{"formula": "non-crystalline tantalum hafnium oxide (Ta₀.₅₃Hf₀.₄₇O₂.₂₆₅)", "xc": "ML-r2SCAN", "remark": "a learned potential made the glass", "total dielectric constant (electronic + ionic)": 18.4}